Machine-learning estimates, not calculations

monoclinic hafnia, diffusion of the P_Hf-V_Hf complex, -3 charge state / estimated HSE06 hybrid DFT / migration barrier: 4.69 eV
molybdenite (molybdenum disulphide) [P63/mmc], F–Y complex (F_S–Y_Mo) / estimated HSE06 hybrid DFT / binding energy (positive if they attract) (F_S(0) + Y_Mo(-1) → F_S–Y_Mo(-1)): 1.74 eV
zinc-blende ZnS [F-43m], W–Cu complex (W_Zn–Cu_i) / surrogate HSE06 hybrid DFT / binding energy (positive if they attract) (W_Zn(0) + Cu_i(+1) → W_Zn–Cu_i(+1)): 0.5 eV
IGZO [P2/m], Ag–Mg complex (Ag_Zn–Mg_In), ordered alloy structure / surrogate HSE06 hybrid DFT / binding energy (positive if they attract) (Ag_Zn(0) + Mg_In(-1) → Ag_Zn–Mg_In(-1)): 0.16 eV
wurtzite aluminum nitride [P63mc], As–Sc complex (As_N–Sc_Al) / ML-predicted HSE06 hybrid DFT (remark: shallow levels aren't counted) / transition level above valence band (+1/0): 1.46 eV
monoclinic ZrO2 [P21/c], Si on O's site next to interstitial Li / ML-estimated HSE06 hybrid DFT (remark: shallow levels aren't counted) / transition level above valence band (+3/+1): 2.72 eV
wurtzite GaN [P63mc], P on N's site next to interstitial C / ML-predicted HSE06 hybrid DFT (remark: shallow levels aren't counted) / transition level above valence band (+1/0): 1.95 eV
β-gallium(III) oxide [C2/m], In–Re complex (In_Ga–Re_Ga) / ML-HSE06 hybrid DFT / binding energy (positive if they attract) (In_Ga(0) + Re_Ga(+2) → In_Ga–Re_Ga(+2)): -0.01 eV
zinc-blende gallium(III) arsenide [F-43m], Re–H complex (Re_Ga–H_i) / ML-estimated HSE06 hybrid DFT / binding energy (positive if they attract) (Fermi level at the conduction band's bottom): 0.61 eV
ordered Hf0.5Zr0.5O2 [Pc], Na–Se complex (Na_Hf–Se_O), ordered alloy structure / ML-estimated HSE06 hybrid DFT / binding energy (positive if they attract) (between neutral defects): 3.41 eV
garnet Y3Al5O12, diffusion of interstitial W, +2 charge state / ML-predicted r2SCAN meta-GGA / migration barrier: 1.35 eV
rutile stannic oxide, As–F complex (As_O–F_O) / estimated HSE06 hybrid DFT / binding energy (positive if they attract) (As_O(+3) + F_O(+1) → As_O–F_O(+4)): -0.6 eV
rock-salt magnesia, Zn–Cr complex (Zn_Mg–Cr_i) / ML-predicted HSE06 hybrid DFT (remark: shallow levels aren't counted) / transition level above valence band (0/-1): 6.08 eV
cuprite copper(I) oxide, diffusion of interstitial Ar, neutral / ML-estimated r2SCAN meta-GGA / migration barrier: 0.38 eV
α-aluminum oxide, N–F complex (N_O–F_i) / surrogate HSE06 hybrid DFT / binding energy (positive if they attract) (N_O(+3) + F_i(0) → N_O–F_i(+3)): 2.4 eV
YOF [R-3m], Ta migration by the interstitial mechanism, rhombohedral, charge +3 / ML-predicted r2SCAN meta-GGA / migration barrier: 1.92 eV